PdSn₃ contact to ZnS(110) by ML-r²SCAN → interfacial energy 0.74 J m-2
amorphous 59.2HfO₂-21.8Y₂O₃-19Ta₂O₅ (mol%) by ML-r²SCAN with HSE06's shift (remark: a learned potential made the glass; this method failed a lab check) → estimated Tauc gap energy ET 5.03 eV